glassy Ni–Ir–Ta (50 at.% Ni, 38 at.% Ir and 12 at.% Ta)
functional: ML-r2SCAN
remark: a learned potential made the glass
density: 15.42 g/cm³

La0.44Si0.43Al0.13Ox glass
functional: ML-r2SCAN+rVV10
remark: a learned potential made the glass
density: 4.49 g/cm³

amorphous Ta58Ge18Ba17Si7 oxide
functional: ML-r2SCAN+rVV10
remark: a learned potential made the glass
density: 6.41 g/cm³

La0.44Si0.23Hf0.2Zr0.13Ox glass
functional: ML-r2SCAN+rVV10
remark: a learned potential made the glass
density: 6.01 g/cm³

As–Te–Se–S glass (39 at.% As, 18 at.% Te, 25 at.% Se and 18 at.% S)
functional: ML-r2SCAN+rVV10
remark: a learned potential made the glass
density: 4.39 g/cm³

Sn-Si-O-N glass (cation ratio Sn:Si = 52:48, N/(N+O) = 0.3)
functional: ML-r2SCAN+rVV10
remark: a learned potential made the glass
density: 4.76 g/cm³

amorphous W73Ta18Si9
functional: ML-r2SCAN
remark: a learned potential made the glass
density: 16.65 g/cm³

Co–Fe–B–P glass (38 at.% Co, 18 at.% Fe, 31 at.% B and 13 at.% P)
functional: ML-r2SCAN
remark: a learned potential made the glass
density: 7.08 g/cm³